monoclinic TiS$_3$(001)/tetragonal LaOF(100) heterojunction, fit 2 by ML-r²SCAN+rVV10 with HSE06 band edges => valence offset (film less substrate) 0.26 eV
Be(0001)/Li$_2$SiO$_3$(100) by ML-r²SCAN+rVV10 (remark: this method failed a lab check) => work of separation 0.34 J/m²
SrCr$_2$FeBi$_2$O$_8$ (space group No. 3) by ML-r²SCAN+U => mean electron effective mass 1.08 electron masses
cementite-type Cr$_3$C(010)/rhombohedral Bi$_2$Te$_3$(0001) Schottky contact by ML-r²SCAN+rVV10 with HSE06 band edges (remark: this method failed a lab check) => electron barrier -0.58 eV
Ta$_2$BiO$_6$F (space group No. 74) by ML-r²SCAN => electronic permittivity by r2SCAN 5.34
YAgHgGeTe$_4$ (space group No. 5) by ML-r²SCAN => formation energy -0.55 eV per atom
Y$_3$Ir$_8$Ag (space group No. 160) by ML-r²SCAN => plasma frequency 3.14 eV
Zr$_2$Pd–AlGaAs$_2$(110) interface by ML-r²SCAN with HSE06 band edges (remark: this method failed a lab check) => electron barrier 0.70 eV
TiNiAl (101) (space group No. 62) by ML-RPBE => adsorption energy of OH by RPBE -1.59 eV
In$_x$Ga$_{1-x}$As (x = 0.125)/GaAs$_{1-x}$P$_x$ (x = 0.9375) heterostructure, strained to GaAs (001) by ML-HSE06 with spin–orbit coupling (remark: this method failed a lab check) => electron barrier from the first layer into the second 0.20 eV
PtAl2 on Ge(111) by ML-r²SCAN => interface energy 0.80 J/m²
RbSb$_2$S$_2$O$_5$ (space group No. 14) by ML-r²SCAN => bulk modulus 18.8 GPa
face-centered cubic Pd(111) on a trigonal Sc$_2$C(0001) substrate by ML-r²SCAN+rVV10 (remark: this method failed a lab check) => work of separation 4.67 J/m²
amorphous Y72Si28 oxide by ML-r²SCAN+rVV10 (remark: a learned potential made the glass) => formation energy -3.63 eV/atom
C$_{16}$H$_{13}$NO$_4$S (010) (space group No. 2), from the bulk band edges by ML-r²SCAN => ionization potential 5.50 eV
hexagonal Hf(0001) on a tetragonal CdSnP$_2$(110) substrate by ML-r²SCAN+rVV10 (remark: this method failed a lab check) => work of separation 2.94 J/m²